Estimates, from a fitted model

# ML-estimated band gap E_g [eV]; ML-estimated ion-clamped dielectric constant; ML-estimated Debye temperature θ_D [K]; ML-estimated volume per atom [Å³]
Cs2In0.2Sn0.95I5.8: 1.2 5.0 100 45
Sn0.26Ge0.74S: 1.4 11.5 249 22
NaGaSi3Se8: 2.8 5.5 207 26
Cs2.97Na0.03Sb: 1.4 6.8 106 48
Lu0.9Ho0.1VO4: 3.7 3.99 408 12.9
PtBe4Al0.99Sn0.01: 0.51 17.7 610 9.9
monoclinic Mn(ClCS)2 (#12): 3.1 4.31 201 21
Te2SeBr2: 1.4 8.9 146 32